{"compound": "NbMoFeRu3ZnSn", "space_group": "P4/nmm", "method": "ML-r²SCAN", "plasma frequency ωp [eV]": 2.49}
{"compound": "ScCr2Zn", "space_group": "Pmma", "method": "ML-r²SCAN", "plasma frequency ωp [eV]": 2.71}